Estimated by a model fitted to DFT

crystal & symmetry & case & method & result \\
\hline
monoclinic ZrO2 & - & Be_Zr-Zr_O complex & ML-predicted HSE06 & pair binding energy (Be_Zr(-2) + Zr_O(0) → Be_Zr–Zr_O(-2)) 2.05 eV \\
low quartz (SiO2) & - & vacancy of O next to interstitial K & ML-HSE06 & binding energy (positive if they attract) (between neutral defects) 1.57 eV \\
θ-Al2O3 & - & Fe_Al-H_i pair & ML-predicted HSE06 & binding energy (positive if they attract) (Fe_Al(0) + H_i(+1) → Fe_Al–H_i(+1)) 0.06 eV \\
diamond cubic Si & Fd-3m & complex of an extra, interstitial Cu atom and interstitial Si & surrogate HSE06 & binding energy of the -1 complex 1.59 eV \\
germanium & - & K at an interstitial site as a nearest neighbour of a single C atom replacing Ge & surrogate HSE06 & association energy for C_Ge(0) + K_i(+1) → C_Ge–K_i(+1) -0.05 eV \\
3C-SiC & - & Cl replacing a Si atom paired with a K_i interstitial & ML-estimated HSE06 & binding energy for Cl_Si(-1) + K_i(+1) → Cl_Si–K_i(0) 1.53 eV \\
beta-Si3N4 & P63/m & complex of titanium at a silicon site and titanium replacing a silicon atom & estimated HSE06 & binding energy of the 0 complex 0.09 eV \\
monoclinic HfO2 & - & Lu replacing a Hf atom next to a N interstitial & surrogate HSE06 & charge-neutral pair binding energy 2.58 eV \\
wurtzite GaN & P63mc & Mg at a Ga site next to a Mn atom at an interstitial site & estimated HSE06 & binding energy (positive if they attract) (Mg_Ga(-1) + Mn_i(+1) → Mg_Ga–Mn_i(0)) 0.92 eV \\